ML-r²SCAN predicts that monoclinic Ta5C3N3 (space group C2/m) has an interband ε2 (2 eV) of 11.7.

ML-r²SCAN predicts that orthorhombic BaSr2AlSn4 (space group Cmmm) has a reflectance (dip in reflectance) of 43.2 %.

ML-r²SCAN gives monoclinic La2Ni2Ge (space group C2/c) an interband ε2 (3 eV) of 15.0.

ML-r2SCAN+rVV10 with HSE06 band edges gives KPrTe2(10-14) (R-3m) on a gallium arsenide (110) (F-43m) substrate (remark: 4f levels left out) a conduction offset (film less substrate) of 0.05 eV.

ML-r²SCAN predicts that cubic NaRa2IO6 (space group Fm-3m) has a widest phonon gap of 159 cm-1.

ML-r²SCAN gives monoclinic Hf5Ta3N12 (space group Pm) a sunlight absorbed by an opaque piece of 70.1 %.

ML-r2SCAN+U predicts that orthorhombic CoRh2(PO4)3 (space group Immm) has a resistivity times mean free path along worst axis of 174 ×10⁻¹⁶ Ω m².

ML-r²SCAN gives triclinic Pt13Sn2 (space group P-1) a resistivity times mean free path along best axis of 9.5 ×10⁻¹⁶ Ω m².